Output of a DFT surrogate (not simulated directly)

We ran ML-DFT-r2SCAN on a (40-1) slab of platinum dibismuthide (C2/m) and found that its E_vac − EF is 4.07 eV.
When a (001) slab of CsHf4O4(AsO4)3 (P-42m) is calculated with ML-DFT-r2SCAN, the E_surf is 0.54 J m-2.
When TlTc2S4 (P2_1/m) is calculated with ML-DFT-r2SCAN, the predicted energy band gap is 0.40 eV.
We ran ML-DFT-r2SCAN on a (001) slab of perrhenic anhydride (P2_1/c) and found that its E_surf is 0.07 J m-2.
We ran an ML model of a dielectric-dependent hybrid with spin–orbit coupling on Ba0.5Sr0.5Hf0.5Sn0.5O3/BaSn0.25Ge0.75O3 on AgNbO3(001) (remark: this method failed a lab check) and found that its valence band offset ΔEv (positive if lower in BaSn0.25Ge0.75O3) is -0.58 eV.
When a (11-20) slab of La3AsSe3 (R3c) is calculated with ML-r²SCAN+rVV10, the ionization energy is 4.73 eV.
When a (110) slab of PaV (P4/nmm) is calculated with ML-DFT-r2SCAN, the E_vac − EF is 3.74 eV.
We ran ML-r²SCAN+rVV10 on RbBaPO4 (Pnma) (at 300 K) and found that its lattice thermal conductivity κ_pure of isotopically pure material is 1.27 W m-1 K-1.
When ZrAs (P213) is calculated with ML-DFT-r2SCAN, the plasma frequency ωp is 3.77 eV.
We ran ML-DFT-r2SCAN on a (0001) slab of Ca2Si3S (P-3m1) and found that its E_vac − EF is 3.37 eV.
When LaRu2PN (Cmcm) is calculated with ML-DFT-r2SCAN, the plasma frequency ωp is 3.30 eV.
We ran ML-DFT-r2SCAN on the amorphous SiO2/HfO2 interface with 3.6×10¹⁴ cations per cm² (50% Sn, 50% W) added as an oxide layer (remark: a learned potential made the glass; this method failed a lab check; the HfO2 is largely crystalline) and found that its ΔVth is -0.218 V.
We ran ML-DFT-HSE06 on C20H17NO8Cr2 (P1) and found that its predicted energy band gap is 3.74 eV.
We ran ML-DFT-r2SCAN on a MnSi/InAs(110) stack and found that its interfacial energy per unit area (γ_int) is 2.10 J m-2.
When the (100) surface of Mg3Zn9As8 (I212121) (from the bulk band edges) is calculated with ML-DFT-HSE06, the ionization energy is 4.91 eV.
When HoPa3O9 (P21/m) is calculated with ML-DFT-r2SCAN, the r2SCAN high-frequency relative permittivity is 5.12.
We ran ML-r²SCAN with HSE06 band edges on the Mg(In) defect in ordered CuIn0.5Al0.5S2 (I-42m) (in the growth that favours it most) (remark: further charges may be stable) and found that its midgap formation energy is 0.08 eV.
When a (110) slab of FeRhPt6 (P4/mmm) is calculated with ML-DFT-r2SCAN, the ΔE_H2O* (r2SCAN) is -0.60 eV.
When Pd(SeO3)2 (P21/c) is calculated with ML-r²SCAN+U, the shear modulus μ is 27.0 GPa.
We ran ML-DFT-r2SCAN on the (100) surface of Ba4In3Ga9CuNi3 (I4mm) and found that its E_vac − EF is 3.42 eV.
When Na5Cu3Sn4O12 (C2/m) is calculated with ML-r²SCANh, the static k value is 8.5.
We ran ML-DFT-HSE06 on KSbO(OH)4 (P4/m) and found that its predicted energy band gap is 4.78 eV.
We ran ML-DFT-HSE06 on K8Co3O8 (I4_1/a) and found that its high-frequency dielectric constant is 2.99.
We ran ML-DFT-r2SCAN on the (111) surface of Pr2O2Te (I4/mmm) (remark: 4f levels left out) and found that its ionization energy is 3.72 eV.
When a (210) slab of ScWIn (Pnma) is calculated with ML-DFT-r2SCAN, the E_surf is 1.43 J m-2.
When non-crystalline Mo45Se22S33 is calculated with ML-DFT-r2SCAN (remark: a learned potential made the glass), the static k value is 15.5.
When crystalline VTaC2 on amorphous ZrO2 is calculated with ML-DFT-r2SCAN (remark: a learned potential made the glass; this method failed a lab check), the effective work function is 4.10 eV.
We ran an ML model of the study of a defect (r²SCAN, against HSE06's band edges) on the Al(Si) defect in elemental silicon (Fd-3m) (remark: further charges may be stable) and found that its ΔEf of the defect at midgap under optimal growth conditions for its formation is 0.84 eV.
We ran ML-DFT-r2SCAN on a (001) slab of Ta4Fe3B4Os9 (P2_1/m) and found that its E_surf is 3.20 J m-2.
We ran ML-r²SCAN+rVV10 on C13H20Br2O5 (P1) and found that its hole mass is 11.2 m_e.
We ran an ML model of the study of adsorption in HSE06+D4 (starting from r²SCAN's structures) on a (0001) slab of BiTe13Pd3Au2 (P6_3/mmc) and found that its hydrogen adsorption energy E_ads at the HSE06-D4 level is -0.01 eV.
We ran ML-DFT-r2SCAN on TbPd5Al2 (I4/mmm) and found that its shear modulus μ is 65 GPa.